Machine-learning estimates, not calculations

Crystal, Case, Functional, Pair binding energy for neutral defects (positive = bound) [eV]
zircon (ZrSiO₄), complex formed by a niobium-on-zirconium substitution and a magnesium-on-zirconium substitution, ML-estimated HSE06, 3.24